Estimated by a model fitted to DFT

baddeleyite-type HfO2, substitutional K on the Hf site and a single La atom replacing Hf side by side / ML-estimated HSE06 (remark: shallow levels aren't counted) / distance of the 0/-1 level below the conduction band: 4.55 eV
3C-SiC, interstitial N in the first coordination shell of the B-on-C substitution / ML-estimated HSE06 (remark: shallow levels aren't counted) / depth of the +3/+2 level below the CBM: 2.04 eV
β-Si3N4, C_Si-P_N complex / ML-HSE06 (remark: shallow levels aren't counted) / ε(0/-1) measured down from the conduction band edge: 1.83 eV
bixbyite In2O3 in Ia-3, nearest-neighbour configuration of substitutional Fe on the In site and one O atom in place of a host In atom / ML-estimated HSE06 (remark: shallow levels aren't counted) / 0/-1 transition level relative to the CBM (downward): 0.21 eV
α-Al2O3, single Hf atom replacing Al as a nearest neighbour of Re on the Al sublattice / estimated HSE06 (remark: shallow levels aren't counted) / transition level below conduction band (0/-1): 1.64 eV
2H-MoS2, Al_Mo-Si_Mo complex / ML-predicted HSE06 (remark: shallow levels aren't counted) / charge transition level (-1/-2) below the conduction band minimum: 0.98 eV
c-BN, first-neighbour pair formed by substitutional Sc on the B site and the Ba_B substitutional defect / surrogate HSE06 (remark: shallow levels aren't counted) / depth of the 0/-1 level below the CBM: 3.32 eV
α-quartz SiO2, Sc substituting for Si beside Ge replacing a Si atom / surrogate HSE06 (remark: shallow levels aren't counted) / distance of the +1/0 level below the conduction band: 7.42 eV